{"formula": "Mn2IrAl", "sg": "I-4m2, #119", "xc": "ML-r2SCAN", "total DOS at the Fermi energy calculated with SOC [per eV per atom]": 0.341}
{"formula": "Hf6NiTe2", "sg": "P-62m, #189", "xc": "ML-r2SCAN", "total DOS at the Fermi energy calculated with SOC [per eV per atom]": 0.449}